Calculated results with some random noise added

approximate HSE06 gives the complex formed by a Cl dopant on a C site and a N dopant on a C site (ClC–NC) in 4H-SiC a binding energy Eb (positive means attraction) for Fermi level in the middle of the gap of -0.75 eV. approximate HSE06 predicts that the complex formed by a C dopant on an O site and a Si dopant on a Hf site (CO–SiHf) in monoclinic HfO₂ in P2₁/c, monoclinic has a binding energy Eb (positive means attraction) for C_O•• + Si_Hf× -> (C_O-Si_Hf)•• of 3.34 eV.